At the ML-DFT-r2SCAN level, Sr3Co2Al7 (Cm) shows a stiffness coefficient c11 of 104 GPa.

At the ML-r2SCAN+rVV10 level, a Ti(10-11)/Sb2S3(100) stack shows a minimum interfacial distance of 2.30 angstrom.

According to ML-r2SCAN+U, FeLu2SbO7 (Imma) has a largest magnetic moment from the spin density integrated over an atomic sphere of 4.01 μB.

At the ML-r2SCAN+rVV10 with HSE06 band edges level, I4/mcm Ba3SiO5(112) on Fm-3m CsF(110) shows an E_c(Ba3SiO5) - E_c(CsF) of 1.24 eV.

According to ML-r2SCAN+rVV10, BaSr3Au (Cmcm) has a negative of the ratio of the real to the imaginary part of the permittivity at 633 nm of 1.01.

According to ML-DFT-r2SCAN, YGa2P2 (I4/mmm) has a √⟨v_F²⟩ of 9.0 ×10⁵ m/s.

According to ML-DFT-r2SCAN, Zr3GeC (Cmcm) has an optical dielectric constant (real part, 633 nm) of 4.7.

At the ML-DFT-r2SCAN level, Sr4Hf3SnO12 (P-1) shows a first moment of the normalized phonon density of states of 303 cm^-1.

According to ML-r2SCAN+rVV10, Fm-3m Au(111) on R-3 ZnPtF6(01-12) has an interface dipole of -1.14 eV.

According to ML-r2SCAN+U, Cr2NbO6 (P-31m) has an imaginary relative permittivity (2nk) at 633 nm of 1.1.

According to ML-DFT-r2SCAN, Ca3LaRh (C2/m) has a R at the reflectance dip of 42.0 %.

According to ML-DFT-r2SCAN, Mo2Si2Pt (I4/mmm) has a Poisson's ratio of 0.292.